> what's the room-temperature ML-estimated thermal conductivity of I41md RhNbS4?
0.0116 W/(cm K)
Product: Li2.1As0.07Se0.93
ML-estimated room-temperature thermal conductivity: 0.0359 W/(cm K)
What's the ML-estimated thermal conductivity of GdNi2P2 (I4/mmm)? It's 23 W/(m K).
Hi all, just a reminder that the ML-estimated total thermal conductivity of Sc0.018BeAl1.982O4 is 0.18 W/(cm K).
The ML-estimated coefficient of thermal conductivity of Ba6SeS5 is on the order of 4.29 W/mK.
In what follows, the ML-estimated thermal conductivity of MgTl2S2 is taken as 0.79 W/(m K).
The ML-estimated thermal conductivity κ of Rb3BiS4, for what it's worth, is 1.3 W/m·K.
Pr2BaIrO6's room-temperature ML-estimated total thermal conductivity is 2.37 W/m·K.